Surrogate-model predictions

Crystal, Symmetry, System, Functional, Result
3C-CSi, F4̄3m, boron–oxygen defect pair (B_C–O_Si), ML-estimated HSE06 hybrid DFT, association energy (positive if bound) for B_C⁻¹ + O_Si⁺¹ ⇌ (B_C-O_Si)⁰ 2.2 eV
monoclinic HfO₂, P2₁/c, selenium–chromium defect pair (Se_O–Crᵢ), ML-HSE06 hybrid DFT, association energy (positive if bound) for Se_O⁺² + Crᵢ⁺⁴ ⇌ (Se_O-Crᵢ)⁺⁶ -1.08 eV
wurtzite GaN, -, cadmium–lanthanum defect pair (Cd_Ga–La_Ga), ML-HSE06 hybrid DFT, association energy (positive if bound) for Cd_Ga⁰ + La_Ga⁺¹ ⇌ (Cd_Ga-La_Ga)⁺¹ 0.25 eV